ML-r2SCAN gives LuCo6F8 (P2/m) a formation energy from the elements of -1.98 eV/atom.
ML-r²SCAN+rVV10 predicts that ScSbAg2 (R-3m) has a K0 of 87 GPa.